Compound, Space group, Theory, Reflectivity (450 nm) [%]
YLa2Cu2Ga2, R-3m, ML-r²SCAN, 53
orthorhombic AuMo, Pmma, ML-r²SCAN, 58
tetragonal Pd₆Zn₅Al₁₁, I4̄2m, ML-r²SCAN, 63
RhCu14Zn, Amm2, ML-r²SCAN, 63
tetragonal MoTa₅ZrHf₃C₅, I4/mmm, ML-r²SCAN, 45
tetragonal IrSr₂N, I4̄2d, ML-r2SCAN+rVV10, 39
orthorhombic AuNi₂Sr, Pmma, ML-r²SCAN, 51
trigonal Ga₅Zn₄La₂, P3̄m1, ML-r²SCAN, 63
monoclinic Lu₂EuPo₄, P2/m, ML-r2SCAN+rVV10, 37
triclinic Hg₂Ca₁₃, P1̄, ML-r²SCAN, 61
orthorhombic InScTe, Cmcm, ML-r²SCAN, 45
monoclinic NiSbTe, P2₁/c, ML-r²SCAN, 57
orthorhombic Rh₃Sn₃Al₉La₉Ca₄, Cmcm, ML-r²SCAN, 50
monoclinic Cu₂In₃ScY, C2/m, ML-r²SCAN, 52
trigonal Zn₂Ti₂Ca₄Si₇, P3m1, ML-r²SCAN, 44
rhombohedral Ga₄HfRu₂Sc, R3̄m, ML-r²SCAN, 48
orthorhombic TaSiAgPd₉, Pmmm, ML-r2SCAN+rVV10, 59
ZrHfPt, Imma, ML-r²SCAN, 52
orthorhombic Ga₅Zn₃La₂, Ibam, ML-r²SCAN, 59
trigonal ordered Sr₀.₅Ba₀.₅NiSb, P3̄m1, ML-r²SCAN, 30
Ba9La6Pd37Pb2, Cmm2, ML-r²SCAN, 48
Co4RhAg4, I4/mmm, ML-r²SCAN, 60
rhombohedral Ir₄Sc₃, R3̄, ML-r²SCAN, 53
Mg2Pa2Ni10SbIr2, Immm, ML-r²SCAN, 55
LaSc2Ru, P4/mmm, ML-r²SCAN, 54
monoclinic BiMg₂Y₂LaSr₃, P2/c, ML-r²SCAN, 46
trigonal Sc₇Cu₂SiSn₇Pd₂₇, P3̄m1, ML-r²SCAN, 49
tetragonal Co₃AlZn₂Ge₄, P4̄m2, ML-r²SCAN, 46
CoHg2Ir, Cmmm, ML-r²SCAN, 56
CaRh2Zn2, Fddd, ML-r²SCAN, 50
tetragonal Mg₃Rh₄LaSr₂, P4̄m2, ML-r²SCAN, 50
trigonal SnZn₄AlCa₁₆, P31m, ML-r²SCAN, 55